Surrogate-model predictions for known or invented materials (not calculations):

Crystal & Symmetry & Theory & Result \\
\hline
(110)-oriented In₄HgGe₄Si₅As₆ surface & Cc & ML-r2SCAN+rVV10 & IP 5.0 eV \\
C49-TiSi2 on InAlP2(001) & - & ML-DFT-r2SCAN & energy per unit interface area 0.5 J/m² \\
Ga₂Al₈Sb₅As₅ & P2₁ & ML-r2SCAN+rVV10 & hole effective mass 0.4 m_0 \\
(110)-oriented IrCo₂Sb surface & I-4m2 & ML-DFT-r2SCAN & electron work function 4.5 eV \\